Machine-learning estimates, not calculations

Calculations on the Pt-Mn pair (Pt_{Si}–Mn_{i}) in silicon with estimated DFT-HSE06 yield a binding energy for (Pt_{Si}-Mn_{i})⁰ from Pt_{Si}⁻ + Mn_{i}⁺ (positive means attraction) of 1.45 eV. Calculations on the La-Be pair (La_{Hf}–Be_{i}) in m-hafnium oxide with estimated DFT-HSE06 yield a binding energy for (La_{Hf}-Be_{i})⁺ from La_{Hf}⁻ + Be_{i}²⁺ (positive means attraction) of 0.7 eV. Calculations on the Re-Ta pair (Re_{Zr}–Ta_{Zr}) in monoclinic zirconia (space group P2_1/c, no. 14) with ML-predicted DFT-HSE06 yield a binding energy for neutral pair from neutral constituents (positive means attraction) of 0.21 eV. Calculations on the As-Ca pair (As_{N}–Ca_{Al}) in aluminum nitride with surrogate DFT-HSE06 (remark: shallow levels aren't counted) yield a (5+/4+) CTL below the CBM of 5.56 eV. With surrogate DFT-r2SCAN, we obtain for Ru migration by the interstitial mechanism in Al2O3 (space group C2/m) (θ-phase, charge +2) a migration barrier of 1.24 eV. With estimated DFT-HSE06, we obtain for C on N's site next to F on N's site in wurtzite GaN (space group P63mc) (remark: shallow levels aren't counted) a (+/-) CTL above the VBM of 3.03 eV.